Surrogate-model predictions

crystal	functional	work of separation (WoS) [J m⁻²]
tetragonal RuO2(100)/hexagonal MnBi(10-10) junction	estimated r2SCAN+rVV10	2.1
Pm-3m ZrIr3(100) on Ccce AuSn4(010)	estimated r2SCAN+rVV10	3.76
rhombohedral RbNdS2(0001)/trigonal SrZn2P2(0001) junction	estimated r2SCAN+rVV10	0.33
tetragonal Zr9S2(101)/orthorhombic Hf3AlN(021) junction	estimated r2SCAN+rVV10	3.43